Machine-learning estimates, not calculations

| Formula | Space group | System | Theory | Result |
|---|---|---|---|---|
| baddeleyite-type HfO2 | - | Li interstitial defect complexed with a native Hf interstitial | ML-DFT-HSE06 | Eb ((Hf(i)-Li(i))^{••••} from Hf(i)^{•••} + Li(i)^{•}, energy cost of separating the pair) -0.42 eV |
| InGaZnO4 | P2/m | Co interstitial defect complexed with Lu at the Ga position, an ordered alloy | ML-estimated DFT-HSE06 | Eb (neutral pair from neutral constituents, energy cost of separating the pair) 0.16 eV |
| alpha-Al2O3 | R-3c | F interstitial defect complexed with Ag at the Al position | surrogate DFT-HSE06 | Eb ((Ag(Al)-F(i))^{••} from Ag(Al)^{•} + F(i)^{•}, energy cost of separating the pair) 0.37 eV |
| monoclinic ZrO2 | P21/c | W on Zr's site next to interstitial N | ML-estimated DFT-HSE06 | Eb (Fermi level at the host's own trapped hole's level, energy cost of separating the pair) -0.7 eV |
| rhombohedral perovskite LaAlO3 | - | Fe interstitial defect complexed with Fe at the Al position | ML-estimated DFT-HSE06 | Eb ((Fe(Al)-Fe(i))^{•••} from Fe(Al)^{×} + Fe(i)^{•••}, energy cost of separating the pair) 0.42 eV |
| 2H-WSe2 | - | Ta at the W position complexed with C at the W position | ML-predicted DFT-HSE06 | Eb ((C(W)-Ta(W))′′ from C(W)′ + Ta(W)′, energy cost of separating the pair) -0.21 eV |
| monoclinic Ga2O3 | - | C at the Ga position complexed with Ba at the Ga position | ML-DFT-HSE06 | Eb ((Ba(Ga)-C(Ga))^{×} from Ba(Ga)′ + C(Ga)^{•}, energy cost of separating the pair) 1.37 eV |
| α-quartz GeO2 | P3121 | C at the O position complexed with C at the O position | surrogate DFT-HSE06 | Eb (neutral pair from neutral constituents, energy cost of separating the pair) 3.61 eV |
| ordered Hf0.5Zr0.5O2 | Pc | Be interstitial defect complexed with W at the Hf position, an ordered alloy | estimated DFT-HSE06 | Eb (EF at midgap, energy cost of separating the pair) -0.14 eV |
| rutile (TiO2) | - | Sn at the Ti position complexed with Ni at the Ti position | surrogate DFT-HSE06 | Eb ((Ni(Ti)-Sn(Ti))^{×} from Ni(Ti)^{×} + Sn(Ti)^{×}, energy cost of separating the pair) -0.02 eV |
| 3C-GaP | - | Be interstitial defect complexed with Te at the P position | ML-estimated DFT-HSE06 | Eb (neutral pair from neutral constituents, energy cost of separating the pair) 0.26 eV |
| cubic diamond (C) | - | vanadium substitutional complexed with a Pd substitutional | ML-estimated DFT-HSE06 | Eb ((Pd(C)-vanadium(C))^{••} from Pd(C)^{•} + vanadium(C)^{•}, energy cost of separating the pair) 1.06 eV |